According to ML-r²SCAN, the interface between NbSi$_2$ and InAs(110) has an interface energy of 1.50 J/m^2. According to ML-r2SCAN+rVV10 on a learned potential's paths, S migration by the vacancy mechanism in BaCu2SnS4 [I222] (charge: -2, path: the easiest) has an E$_{mig}$ of 0.77 eV.